Formula & Functional & Remark & Estimated optical band gap (Tauc) [eV] \\
\hline
non-crystalline yttrium silicon zinc oxide (Y$_{0.47}$Si$_{0.45}$Zn$_{0.08}$O$_{1.685}$) & ML-r2SCAN with HSE06's shift & a learned potential made the glass; this method failed a lab check & 5.9 \\
non-crystalline S-Te-Ge (45 at.% Te and 7 at.% Ge, balance S) & ML-r2SCAN with HSE06's shift & a learned potential made the glass; this method failed a lab check & 0.8 \\
non-crystalline zirconium lanthanum oxide (Zr$_{0.71}$La$_{0.29}$O$_{1.855}$) & ML-r2SCAN with HSE06's shift & a learned potential made the glass; this method failed a lab check & 5.2 \\
amorphous Ta80Ti10Mg10 oxide & ML-r2SCAN with HSE06's shift & a learned potential made the glass; this method failed a lab check & 4.5 \\
non-crystalline zinc tin indium germanium oxide (Zn$_{0.43}$Sn$_{0.26}$In$_{0.22}$Ge$_{0.09}$O$_{1.46}$) & ML-r2SCAN with HSE06's shift & a learned potential made the glass; this method failed a lab check & 2.3 \\
non-crystalline B-Ba-O (cation ratio B:Ba = 84:16) & ML-r2SCAN with HSE06's shift & a learned potential made the glass; this method failed a lab check & 6.9 \\
non-crystalline Te-S-Si (27 at.% S and 10 at.% Si, balance Te) & ML-r2SCAN with HSE06's shift & a learned potential made the glass; this method failed a lab check & 0.7 \\
non-crystalline Ta$_{25.8}$Hf$_{4.2}$O$_{64.4}$N$_{5.6}$ & ML-r2SCAN with HSE06's shift & a learned potential made the glass; this method failed a lab check & 4.1 \\
non-crystalline Se-S-Ge (39 at.% S and 8 at.% Ge, balance Se) & ML-r2SCAN with HSE06's shift & a learned potential made the glass; this method failed a lab check & 1.8 \\
amorphous Sb39S61 & ML-r2SCAN with HSE06's shift & a learned potential made the glass; this method failed a lab check & 1.9 \\
non-crystalline sodium silicon aluminum oxide (Na$_{0.34}$Si$_{0.35}$Al$_{0.31}$O$_{1.335}$) & ML-r2SCAN with HSE06's shift & a learned potential made the glass; this method failed a lab check & 5.7 \\
non-crystalline silicon phosphorus titanium lithium oxide (Si$_{0.73}$P$_{0.11}$Ti$_{0.09}$Li$_{0.07}$O$_{1.95}$) & ML-r2SCAN with HSE06's shift & a learned potential made the glass; this method failed a lab check & 4.8 \\
non-crystalline Se-In-Si (8 at.% In and 8 at.% Si, balance Se) & ML-r2SCAN with HSE06's shift & a learned potential made the glass; this method failed a lab check & 1.4 \\
non-crystalline Te-Sb-Ge-Se (32 at.% Sb, 18 at.% Ge and 7 at.% Se, balance Te) & ML-r2SCAN with HSE06's shift & a learned potential made the glass; this method failed a lab check & 0.5 \\
non-crystalline Al$_{29.8}$B$_{6.5}$Si$_{4.7}$Zr$_{2.2}$O$_{34.1}$N$_{22.7}$ & ML-r2SCAN with HSE06's shift & a learned potential made the glass; this method failed a lab check & 4.4 \\
non-crystalline aluminum silicon zirconium barium oxide (Al$_{0.28}$Si$_{0.26}$Zr$_{0.24}$Ba$_{0.22}$O$_{1.64}$) & ML-r2SCAN with HSE06's shift & a learned potential made the glass; this method failed a lab check & 5.7 \\